Surrogate-model predictions

Co(0001) bonded to rutile-structured ZnF$_{2}$(100) by estimated r2SCAN+rVV10 (remark: this method has passed no lab check, and failed one on pairs that react) -> work of separation 0.62 J/m²
distorted antiperovskite Ca$_{3}$AsN(100)/cubic BAs(110) by estimated r2SCAN+rVV10 -> work of separation 0.74 J/m²
antifluorite Rh$_{2}$P(110)/CuAu-I-type MnPt(001) by estimated r2SCAN+rVV10 -> work of separation 3.69 J/m²
hexagonal NbN(10$\bar{1}$0)/hexagonal CrSb(10$\bar{1}$0) by estimated r2SCAN+rVV10 -> work of separation 1.56 J/m²
Pm-3m HfIr3(100) on Fm-3m Pb(100) by estimated r2SCAN+rVV10 -> work of separation 3.01 J/m²
cubic Co$_{2}$MnSi(110)/cubic Ta$_{3}$Al$_{2}$C(110) by estimated r2SCAN+rVV10 -> work of separation 3.83 J/m²
Os(0001) bonded to pseudobrookite-structured Ta$_{3}$N$_{5}$(011) by estimated r2SCAN+rVV10 (remark: this method failed its lab check) -> work of separation 2.03 J/m²
orthorhombic VB(010)/tetragonal CoGa$_{3}$(001) by estimated r2SCAN+rVV10 -> work of separation 4.13 J/m²